ML estimates for possibly hypothetical materials (not calculations)

ML-HSE run on Ag3PtSc3O8 in C2/m, monoclinic finished: estimated least direct gap with spin-orbit coupling = 3.15 eV